formula & space group & theory & result \\
\hline
ScPtIr6 & #123 & ML-r2SCAN & interband ε2 (1 eV) 69 \\
Ce3Fe9C8N4 & #25 & ML-r2SCAN & lead of parallel spins over the best other order -20 meV per magnetic atom \\